monolayer MoTe2 on Ti2CCl2 / ML-r²SCAN+rVV10 / work of adhesion W_adh for rigid separation 0.27 J/m^2